Machine-learning estimates, not calculations

With ML-predicted HSE06, we obtain for the +4 state of interstitially diffusing W in SrTiO3 in I4/mcm (tetragonal) a migration barrier of 2.8 eV.
With ML-predicted r2SCAN, we obtain for interstitially diffusing As in the +1 charge state in C (diamond-cubic) a long-range migration barrier of 4.59 eV.
With ML-predicted r2SCAN, we obtain for Li migration by the interstitial mechanism in WS2 in P63/mmc (bulk 2H, charge +1) a rate-limiting migration barrier of 0.76 eV.
Calculations on Cl(C) diffusing via V(C), q = -1 in SiC (3C) with ML-predicted r2SCAN yield a migration enthalpy of 4.03 eV.
Calculations on the +2 state of Mn in interstitial configuration in Si in Fd-3m (diamond-cubic) with ML-estimated r2SCAN yield a migration barrier of 0.84 eV.
With estimated r2SCAN, we obtain for interstitial Bi with charge -1 in GaP (zinc-blende) a hopping barrier for long-range diffusion of 1.06 eV.
With ML-r2SCAN, we obtain for B on the N site paired with a N vacancy in TaN (WC-type) a kinetic barrier to long-range diffusion of 4.39 eV.
Calculations on Fe migration by the interstitial mechanism in ZnTe in F-43m (zinc-blende, charge +2) with ML-HSE06 yield a migration barrier of 0.61 eV.
Calculations on the +1 state of the interstitial F atom in AlAs (zinc-blende) with estimated r2SCAN yield a migration barrier of 1.63 eV.
Calculations on N in interstitial configuration [+3] in Cu2O (cuprite) with ML-predicted HSE06 yield a migration barrier of 1.08 eV.
Calculations on mobile interstitial Cu in charge state +2 in orthorhombic YF3 with estimated HSE06 yield an energy barrier for diffusion (excluding formation) of 1.53 eV.
With estimated HSE06, we obtain for the Y interstitial carrying total charge +1 in quartz-type GeO2 a rate-limiting migration barrier of 1.08 eV.